Rough figures, taken from calculations and perturbed at random

When a defect pair of substitutional Mg on the Hf site and substitutional W on the Hf site in HZO (space group Pc, monoclinic) (ordered alloy) is calculated with approximate HSE06, the binding energy (Mg_Hf′′ + W_Hf^× ⇌ (Mg_Hf–W_Hf)′′, positive if bound) is 0.01 eV.

We ran approximate HSE06 on a defect pair of substitutional C on the Si site and substitutional Sn on the Ge site in zinc blende SiGe (ordered alloy) (remark: C_Si–Sn_Ge(0) can rearrange into a lower defect; C_Si(0) can rearrange into a lower defect; Sn_Ge(0) can rearrange into a lower defect) and found that its binding energy (Fermi energy at the conduction band edge, positive if bound) is 0.48 eV.

When a vacancy of O next to a vacancy of O in Si2N2O (space group Cmc21) is calculated with approximate HSE06, the binding energy (neutral pair from neutral constituents, positive if bound) is -0.09 eV.

When a defect pair of substitutional C on the Si site and a missing O atom in α-quartz silica is calculated with approximate HSE06 (remark: C_Si–v_O(0) may not be converged; C_Si–v_O(0) has rearranged away from the named sites), the binding energy (C_Si^× + v_O^× ⇌ (C_Si–v_O)^×, positive if bound) is 1.08 eV.

We ran approximate HSE06 on a defect pair of substitutional Al on the Zn site and substitutional In on the Zn site in zinc blende ZnSe and found that its binding energy (Al_Zn^• + In_Zn^• + 2 e⁻ ⇌ (Al_Zn–In_Zn)^×, positive if bound) is 0.03 eV.

When a defect pair of substitutional Be on the Si site and substitutional Cl on the C site in 4H-silicon carbide is calculated with approximate HSE06, the binding energy (neutral pair from neutral constituents, positive if bound) is 6.71 eV.

We ran approximate HSE06 on a defect pair of substitutional C on the N site and substitutional Sc on the Al site in wurtzite aluminum nitride (space group P63mc, hexagonal) and found that its binding energy (C_N^••• + Sc_Al^× ⇌ (C_N–Sc_Al)^•••, positive if bound) is 1.16 eV.

We ran approximate HSE06 on a vacancy of Sb next to interstitial H in zinc-blende GaSb (space group F-43m) (remark: v_Sb–H_i(-1) can rearrange into a lower defect; v_Sb–H_i can rearrange into a lower defect; v_Sb can rearrange into a lower defect; the host may rearrange around H_i(-1)) and found that its binding energy (v_Sb^× + H_i′ ⇌ (v_Sb–H_i)′, positive if bound) is 1.7 eV.